Estimated by a model fitted to DFT

We ran estimated HSE06 on Mn on Ga's site next to interstitial O in beta-Ga2O3 [C2/m] and found that its association energy ((Mn_Ga-O_i)[2+] formed from Mn_Ga[+] + O_i[+], positive = bound) is 0.01 eV.
We ran ML-estimated HSE06 on the Ti-Zr pair (Ti_Ga–Zr_Ga) in alpha-gallium nitride (remark: shallow levels aren't counted) and found that its transition level ε(+/2+) measured from the VBM is 2.33 eV.